Surrogate-model predictions

When LuPd(100) (Pm-3m) on ThGe(100) (Fm-3m) is calculated with surrogate r2SCAN+rVV10, the ideal work of separation (W<sub>sep</sub>) is 2.23 J m-2. We ran surrogate r2SCAN+rVV10 on ZrOS(110) (P2<sub>1</sub>3) on SnO<sub>2</sub>(100) (P4<sub>2</sub>/mnm) and found that its ideal work of separation (W<sub>sep</sub>) is 1.28 J m-2. We ran surrogate r2SCAN+rVV10 on Ac(100) (Fm-3m) on YNiBi(100) (F-43m) (remark: this method failed a lab check: work of separation) and found that its ideal work of separation (W<sub>sep</sub>) is 1.79 J m-2. We ran surrogate r2SCAN+rVV10 on YOF(0001) (R-3m) on Ag<sub>2</sub>ZnSiS<sub>4</sub>(010) (Pc) and found that its ideal work of separation (W<sub>sep</sub>) is 0.49 J m-2. We ran surrogate r2SCAN+rVV10 on C2/c ZnSiO3(100) on R-3m AgScO2(11-20) and found that its ideal work of separation (W<sub>sep</sub>) is 1.55 J m-2. We ran surrogate r2SCAN+rVV10 on CuPd(110) bonded to Ta-terminated ε-Fe2N-structured Ta<sub>2</sub>N(10−11) (remark: this method has passed no lab check, and failed one on pairs that react) and found that its separation work is 4.47 J m-2. When Pd(001) bonded to scheelite-structured PbWO<sub>4</sub>(001) is calculated with surrogate r2SCAN+rVV10 (remark: this method failed a lab check: a work of adhesion's change between two substrates), the separation work is 0.94 J m-2. When ThIr<sub>5</sub>(0001) (P6/mmm) on CaSnO<sub>3</sub>(0001) (R-3) is calculated with surrogate r2SCAN+rVV10 (remark: this method failed a lab check: work of separation), the ideal work of separation (W<sub>sep</sub>) is 1.92 J m-2. We ran surrogate r2SCAN+rVV10 on Li(110) on CaSnO3(001) (orthorhombic perovskite structure) (remark: this method failed a lab check: a work of adhesion's change between two substrates) and found that its separation work is 3.05 J m-2. We ran surrogate r2SCAN+rVV10 on P63/mcm Sc5Si3(0001) on P63/mmc CuS(0001) and found that its ideal work of separation (W<sub>sep</sub>) is 3.92 J m-2. We ran surrogate r2SCAN+rVV10 on Ga(010) bonded to V-terminated 211 MAX-structured V<sub>2</sub>AlC(0001) (remark: this method has passed no lab check, and failed one on pairs that react) and found that its separation work is 3.62 J m-2. We ran surrogate r2SCAN+rVV10 on Fm-3m HfC(100) on Fd-3m LuIr2(100) and found that its ideal work of separation (W<sub>sep</sub>) is 3.05 J m-2.